ML estimates for possibly hypothetical materials (not calculations):

[ML-HSE06+SOC] interface of GaAs with In0.25Al0.75As0.625Sb0.375, coherently strained to (001)-oriented Hg0.6875Zn0.3125Se (remark: this method failed a lab check): electron barrier from the first layer into the second = 0.80 eV
[ML-r2SCAN] NaDyO2 (space group P-1), temperature: 300: mean lattice thermal conductivity with one isotope of each element at 300 K by the Boltzmann equation in r2SCAN = 4.6 W/(m K)
[ML-r2SCAN] rhombohedral Y4Ge2Rh (space group R-3m): shear modulus = 35.7 GPa
[ML-r²SCAN+rVV10] amorphous zirconium titanium tantalum oxide (Ti/(Zr+Ti+Ta) = 0.28, Ta/(Zr+Ti+Ta) = 0.17) (remark: a learned potential made the glass): density = 5.63 g/cm³
[ML-r²SCAN+rVV10 with HSE06 band edges] CuInO2 (01-12) [R-3m] contacted by MoB (001) [I41/amd] (remark: this method failed a lab check): electron barrier = 0.37 eV
[ML-r2SCAN] Co (space group Fm-3m), dilute Mo solute: heat of solution from its element = 0.56 eV
[ML-r2SCAN] hexagonal CaScCH (space group P63mc), at T = 300 K: isotopically pure lattice thermal conductivity = 12.1 W/(m K)
[ML-r2SCAN] triclinic Cu2GeO3 (space group P-1): formation energy = -1.08 eV per atom